| Crystal | Symmetry | Functional | Mean interband ε2 from 800 to 2500 nm |
|---|---|---|---|
| Hf₂Cu₆Pd | P-3m1 | ML-r2SCAN | 50.0 |
| Ca₂BiSb₂ | P4/mbm | ML-r2SCAN+rVV10 | 26.4 |
| Ag₂ZnIn | Cmcm | ML-r2SCAN | 38.8 |
| SrHf₃Ag₆Bi₄Pd₄ | P1 | ML-r2SCAN | 24.4 |
| Ca₅Pd₆P₆ | Pmma | ML-r2SCAN | 17.7 |
| NdTaNbGe₂ | I-4m2 | ML-r2SCAN | 23.9 |
| Ti₄GaNi₄As₃ | P4₂/mnm | ML-r2SCAN | 33.9 |
| LaPd₂GaAl | I-4m2 | ML-r2SCAN | 38.0 |